Estimates for ideal, clean interfaces

| Compound | Theory | Remark | Work of separation [J/m²] |
|---|---|---|---|
| tetragonal BaSe₃(100) on a scheelite-type CaZnF₄(112) substrate | ML-estimated r²SCAN+rVV10 | - | 0.7 |
| diamond-type C(111)/Cr(110) interface | ML-estimated r²SCAN+rVV10 | this method failed its lab check | 2.8 |